Surrogate-model predictions

With estimated r2SCAN+rVV10, we obtain for a titanium(0001) coating on dimolybdenum nitride (101) (remark: this method has passed no lab check, and failed one on pairs that react) a W_sep of 5.63 J/m^2. Calculations on a film of P-31c Ti6O(10-10) on Fm-3m ytterbium(100) with estimated r2SCAN+rVV10 yield a W_sep of 2.07 J/m^2. With estimated r2SCAN+rVV10, we obtain for a film of I4/mcm pentavanadium trisilicide (101) on P63/mmc zinc(0001) a W_sep of 2.8 J/m^2. With estimated r2SCAN+rVV10, we obtain for a film of Fm-3m rhodium(111) on Pm-3m MgAg(110) a W_sep of 3.48 J/m^2. Calculations on a film of Cmcm zirconium digermanide (010) on Pm-3m LaCd(100) with estimated r2SCAN+rVV10 yield a W_sep of 3.34 J/m^2. Calculations on a film of Fm-3m PtIn2(110) on Cmcm scandium monogermanide (010) with estimated r2SCAN+rVV10 yield a W_sep of 1.73 J/m^2. Calculations on a film of F-43m NbRuSb(110) on I-43m lithium orthoniobate (110) with estimated r2SCAN+rVV10 yield a W_sep of 0.91 J/m^2. With estimated r2SCAN+rVV10, we obtain for Im-3m Ra(100) on Cmcm TaB(010) a W_sep of 1.76 J/m^2. With estimated r2SCAN+rVV10, we obtain for a film of Pm-3m Pd3Sn(111) on P4/mmm iron palladium (001) a W_sep of 3.6 J/m^2. Calculations on a film of P4/nmm zirconium monosulfide (001) on Im-3m potassium(100) with estimated r2SCAN+rVV10 yield a W_sep of 0.4 J/m^2. Calculations on Fm-3m GdSb(100) on P4/nbm BaAl2Te4(100) with estimated r2SCAN+rVV10 (remark: this method failed a lab check: work of separation) yield a W_sep of 0.44 J/m^2. With estimated r2SCAN+rVV10, we obtain for a thallium(0001) coating on dimolybdenum carbide (111) (remark: this method has passed no lab check, and failed one on pairs that react) a W_sep of 1.93 J/m^2. With estimated r2SCAN+rVV10, we obtain for Pm-3m BaMoO3(100) on Pmmn Cu3Ge(001) a W_sep of 1.66 J/m^2. With estimated r2SCAN+rVV10, we obtain for a film of P63/mcm Sc5Si3(0001) on R-3m bismuth telluride (0001) (remark: this method failed a lab check: work of separation) a W_sep of 2.08 J/m^2. With estimated r2SCAN+rVV10, we obtain for a film of Im-3m tungsten(111) on Pm-3m BaMoO3(110) a W_sep of 2.37 J/m^2. Calculations on P6/mmm NbB2(10-11) on P4/mmm TaRu(101) with estimated r2SCAN+rVV10 yield a W_sep of 4.27 J/m^2. With estimated r2SCAN+rVV10, we obtain for a film of P6/mmm LaZn5(0001) on Pm-3m ZrIr3(111) a W_sep of 4 J/m^2. Calculations on a film of I4/m Nb5Se4(110) on P-62m Pt2Ge(10-10) with estimated r2SCAN+rVV10 yield a W_sep of 1.77 J/m^2. Calculations on a film of I4/mmm tungsten disilicide (101) on Pm-3m BaMoO3(110) with estimated r2SCAN+rVV10 yield a W_sep of 1.84 J/m^2. With estimated r2SCAN+rVV10, we obtain for a film of F-43m gallium antimonide (110) on P21/c arsenic triselenide (010) a W_sep of 0.39 J/m^2. Calculations on a film of Fd-3m YRh2(100) on P4/nmm PrSF(001) with estimated r2SCAN+rVV10 (remark: this method failed a lab check: work of separation) yield a W_sep of 1.76 J/m^2. Calculations on a film of P63mc aluminum nitride (10-10) on Pnma SrCaSi(101) with estimated r2SCAN+rVV10 yield a W_sep of 2.01 J/m^2. Calculations on Fm-3m Ir(111) on P63/mmc BaAgSb(0001) with estimated r2SCAN+rVV10 (remark: this method failed a lab check: work of separation) yield a W_sep of 1.14 J/m^2. With estimated r2SCAN+rVV10, we obtain for a film of Pm-3m HfIr3(110) on Cmce phosphorus(010) (remark: this method failed a lab check: work of separation) a W_sep of 4.01 J/m^2. With estimated r2SCAN+rVV10, we obtain for a film of I4/mmm tungsten disilicide (110) on Pm-3m VRh3(110) a W_sep of 4.7 J/m^2. Calculations on a film of R-3 Ba2BiSbO6(0001) on P-3m1 lanthanum oxide (0001) with estimated r2SCAN+rVV10 yield a W_sep of 0.68 J/m^2. With estimated r2SCAN+rVV10, we obtain for a film of R3m nickel(II) sulfide (10-11) on I4/mmm molybdenum disilicide (101) a W_sep of 2.37 J/m^2. Calculations on Ce(111) on Ca-ended CaTiO3(010) (orthorhombic perovskite structure) with estimated r2SCAN+rVV10 (remark: this method failed a lab check: a work of adhesion's change between two substrates) yield a W_sep of 1.57 J/m^2. With estimated r2SCAN+rVV10, we obtain for F-43m GaP(110) on P63mc CdBr2(0001) a W_sep of 0.16 J/m^2. Calculations on a film of P4/mmm BaNb4O6(001) on Pm-3m YPd3(100) with estimated r2SCAN+rVV10 yield a W_sep of 2.41 J/m^2. With estimated r2SCAN+rVV10, we obtain for a film of P-3m1 platinum disulfide (0001) on Pn-3m SiC2N4(111) a W_sep of 0.4 J/m^2. Calculations on a film of P4/mmm iron platinum (001) on Pm-3m scandium fluoride (100) with estimated r2SCAN+rVV10 (remark: this method failed a lab check: work of separation) yield a W_sep of 0.56 J/m^2.